Output of a DFT surrogate for possibly hypothetical materials (not calculations):

Calculations on SrGeF6 (R-3) with ML-r2SCAN yield an electronic permittivity by r2SCAN of 2.0. With ML-r2SCAN, we obtain for the (20-25) surface of Hf5Si16Os10Pt (R3) a surface energy of 2.0 J/m². Calculations on S on Pm's site in Ag2GaPmS4 (I-4) (in the growth that favours it most) with ML-r²SCAN with HSE06 band edges (remark: further charges may be stable) yield a formation energy with Fermi level in mid gap of 1.3 eV. With ML-r2SCAN, we obtain for the point defect V_In (q = 0) in intermetallic LaRh2In (Fm-3m) (In-rich) a formation energy of 2.5 eV. With ML-r²SCAN+rVV10 with HSE06 band edges, we obtain for a Pn-3m Ag2O(100)/R-3m MgCN2(01-12) heterostructure a valence offset (film less substrate) of 0.3 eV. Calculations on La15Mg18Al6V4Zn27 (Immm) with ML-r2SCAN yield a formation energy of -0.3 eV per atom. Calculations on amorphous ZnO-doped CaO (15 mol% ZnO) with ML-r²SCAN+rVV10 (remark: a learned potential made the glass) yield a density of 3.3 g/cm³. Calculations on amorphous Ni94La6 oxide with ML-r²SCAN+rVV10 (remark: a learned potential made the glass) yield a density of 5.9 g/cm³. Calculations on a Fm-3m LiBr(100)/F-43m AlSb(110) heterostructure with ML-r²SCAN+rVV10 with HSE06 band edges yield a valence offset (film less substrate) of -3.2 eV. Calculations on HfMo4Au4 (Cmmm) with ML-r2SCAN yield a shear modulus of 60 GPa. Calculations on a crystalline NiWC2/Al2O3 stack with ML-r2SCAN (remark: a learned potential made the glass; this method failed a lab check) yield an effective work function of 4.5 eV. With ML-r2SCAN, we obtain for an amorphous SiO2/HfO2 gate stack with 3.6×10¹⁴ cations/cm² in its TeO_x dipole layer (remark: a learned potential made the glass; this method failed a lab check; the HfO2 is largely crystalline) a threshold shift of -0.91 V.